Neural-network predictions for real and hypothetical materials (not first-principles results)

Calculations on monoclinic K2PbSnCl6 (#14) with ML-r²SCAN+rVV10 yield an effective mass (holes) of 0.41 m_e.
Calculations on monoclinic ordered Rb0.5K0.5ZnCl3 (#15) with ML-r²SCAN+rVV10 yield an effective mass (holes) of 4.4 m_e.